Approximate values: calculated results with some random noise added.

When C in Cu at 700 K is treated with approximate r2SCAN, the free energy of solute segregation to grain boundaries is -0.81 eV.
Turning to Sr in Al at 500 K, the approximate r2SCAN free energy of solute segregation to grain boundaries amounts to about -1.7 eV.
The table lists the approximate r2SCAN free energy of solute segregation to grain boundaries for gold containing dissolved chlorine at 400 kelvin as -0.5 eV.
Method: approximate r2SCAN; property: free energy of solute segregation to grain boundaries; structure: N in Rh at 650 K; value: about -0.94 eV.
Question: For molybdenum containing dissolved rhenium at 600 kelvin, what is the free energy of solute segregation to grain boundaries in approximate r2SCAN? Answer: -0.21 eV.
Property: free energy of solute segregation to grain boundaries; system: rhodium containing dissolved phosphorus at 800 kelvin; approximate r2SCAN value: about -1.3 eV.
If you need the free energy of solute segregation to grain boundaries for iridium containing dissolved yttrium at 450 kelvin, approximate r2SCAN gives -1.40 eV.
Approximate r2SCAN puts the free energy of solute segregation to grain boundaries for gold containing dissolved zirconium at 450 kelvin at -0.29 eV.
This section concerns titanium containing dissolved thallium at 600 kelvin, whose free energy of solute segregation to grain boundaries in approximate r2SCAN is about -0.5 eV.
Approximate r2SCAN puts the free energy of solute segregation to grain boundaries for Ge in hcp Co at 550 K at about 0.0 eV.
The approximate r2SCAN value of the free energy of solute segregation to grain boundaries for aluminum containing dissolved iodine at 500 kelvin is about -1.82 eV.
If you need the free energy of solute segregation to grain boundaries for molybdenum containing dissolved vanadium at 500 kelvin, approximate r2SCAN gives about 0.08 eV.
Density functional theory with approximate r2SCAN puts the free energy of solute segregation to grain boundaries for copper containing dissolved antimony at 600 kelvin at about -0.68 eV.
Result for Ga in Ag at 900 K, approximate r2SCAN level, free energy of solute segregation to grain boundaries: -0.2 eV.
The free energy of solute segregation to grain boundaries that approximate r2SCAN assigns to aluminum containing dissolved lithium at 800 kelvin is about -0.4 eV.
Question: For gold containing dissolved iridium at 700 kelvin, what is the free energy of solute segregation to grain boundaries in approximate r2SCAN? Answer: about -0.21 eV.
For the free energy of solute segregation to grain boundaries of Sr in Ir at 750 K, approximate r2SCAN yields about -2.51 eV.
For rhodium containing dissolved tantalum at 550 kelvin, approximate r2SCAN gives the free energy of solute segregation to grain boundaries as -0.36 eV.
